Estimated by a model fitted to DFT

| Formula | Symmetry | System | Functional | Remark | Result |
|---|---|---|---|---|---|
| monoclinic ZrO$_2$ | - | substitutional W on the Zr site complexed with a H interstitial | estimated HSE06 | - | binding energy E$_b$ ((W$_\text{Zr}$–H$_\text{i}$) (q = +1) formed from W$_\text{Zr}$ (q = 0) + H$_\text{i}$ (q = +1), isolated defects minus complex) 0.22 eV |
| alpha-quartz SiO$_2$ | P3$_2$21, no. 154 | substitutional Be on the Si site complexed with a Si vacancy | ML-predicted HSE06 | shallow levels aren't counted | (1−/2−) double acceptor level above the valence band 3.6 eV |
| zinc-blende BAs | - | C interstitial complexed with a Li interstitial | estimated HSE06 | - | binding energy E$_b$ (Fermi level in the middle of the gap, isolated defects minus complex) 0.64 eV |
| LiTaO3 | R3c | Ru migration by the interstitial mechanism, rhombohedral, charge +1 | surrogate HSE06 | - | migration barrier 1.93 eV |
| wurtzite AlN | P63mc | C on N's site next to interstitial Na | surrogate HSE06 | shallow levels aren't counted | (4+/2+) transition level above the valence band 0 eV |
| Ga1 P1 | F-43m, no. 216 | Ge hopping between interstitial positions, zinc-blende, q=+1 | estimated HSE06 | - | migration barrier 0.87 eV |
| 4H-SiC | P63mc | Na on Si's site next to interstitial N | ML-estimated HSE06 | - | binding energy E$_b$ (neutral defects, isolated defects minus complex) 2.46 eV |
| B1 N1 | P6$_3$/mmc, no. 194 | Cr hopping between interstitial positions, hexagonal, q=+1 | ML-r2SCAN | - | migration barrier 0.28 eV |
| GaAs | F-43m | Hf migration by the interstitial mechanism, zinc-blende, charge +4 | estimated r2SCAN | - | migration barrier 2.18 eV |
| ordered Hf$_{0.5}$Zr$_{0.5}$O$_2$ | Pc, no. 7 | substitutional Al on the Hf site complexed with substitutional W on the Hf site, an ordered alloy | surrogate HSE06 | - | binding energy E$_b$ (neutral defects, isolated defects minus complex) 2.77 eV |
| C | Fd-3m | interstitial Fe next to interstitial O | surrogate HSE06 | - | binding energy E$_b$ (Fermi level at the conduction band minimum, isolated defects minus complex) 2.07 eV |
| 2H-WS$_2$ | - | substitutional F on the S site complexed with substitutional Mo on the W site | ML-estimated HSE06 | shallow levels aren't counted | (0/1−) acceptor level above the valence band 1.34 eV |
| rock-salt MgO | - | substitutional Al on the Mg site complexed with substitutional Lu on the Mg site | ML-HSE06 | - | binding energy E$_b$ (neutral defects, isolated defects minus complex) 0.45 eV |
| zinc-blende InP | F-43m | Ta on In's site next to interstitial H | surrogate HSE06 | shallow levels aren't counted | (3+/1+) transition level above the valence band 0.41 eV |
| Hf1 O2 | Pca2$_1$, no. 29 | substitutional P on the Hf site complexed with substitutional Ta on the Hf site | surrogate HSE06 | - | binding energy E$_b$ (Fermi level at the conduction band minimum, isolated defects minus complex) -0.8 eV |
| Ga2 O3 | C2/m, no. 12 | Mo hopping between interstitial positions, β-phase, q=+6 | ML-predicted r2SCAN | - | migration barrier 1.97 eV |